ML estimates for real and hypothetical materials.

crystal, symmetry, case, theory, remark, result
hexagonal Te2Se, P6_3mc, "substitutional fluorine impurity at the selenium site (FSe), under the most favorable growth conditions for the defect", ML-r2SCAN+rVV10 with HSE06 band edges, further charges may be stable, defect formation enthalpy with the Fermi energy at midgap 0.48 eV
monoclinic ordered Te0.75S2.25Sb, C2/m, (20-3) face, ML-r2SCAN+rVV10, -, surface formation energy 0.23 J/m²